Machine-learning estimates, not calculations

Within ML-estimated r2SCAN+rVV10, rhombohedral PdCoO2(0001) deposited on tetragonal CuGaTe2(110) (remark: this method failed a lab check: work of separation) is found to have a work per unit area to separate the interface into two free surfaces of 2.56 J/m^2.